Properties predicted by machine learning for known or invented materials (not calculations)

ML-r²SCAN+U and HSE06 run on triclinic VHfMg2O6 (No. 1) finished: static dielectric constant κ = 20
ML-B3LYP run on trigonal ordered BeSe0.2S0.8 (No. 147) finished: static dielectric constant κ = 7
ML-r²SCAN and r²SCAN+rVV10 run on rhombohedral ordered Ba2.25Sr0.75SbN (No. 160) finished: static dielectric constant κ = 29
ML-r²SCAN and HSE06 run on Cs2RbHfOF5 (I4mm) finished: static dielectric constant κ = 8
ML-r²SCANh run on monoclinic CPoO4 (No. 13) finished: static dielectric constant κ = 33
ML-r2SCAN run on tetragonal MoAl2O6 (No. 136) finished: static dielectric constant κ = 28
ML-r²SCAN and r²SCAN+rVV10 run on Ba3Sn2P4 (C2/c) finished: static dielectric constant κ = 18
ML-r2SCAN run on rhombohedral Nb2GdLiO7 (No. 148) finished: static dielectric constant κ = 29
ML-r²SCAN, with PBEsol+U's ε∞ run on rhombohedral Mo3InMg2Se8 (No. 166) finished: static dielectric constant κ = 12
ML-r2SCAN run on orthorhombic SrGeN2 (No. 62) finished: static dielectric constant κ = 15
ML-r2SCAN run on triclinic ScZr2PS5 (No. 2) finished: static dielectric constant κ = 16
ML-PBEsol+U run on rhombohedral Ti3Fe2Ba7NaSb3O24 (No. 160) finished: static dielectric constant κ = 46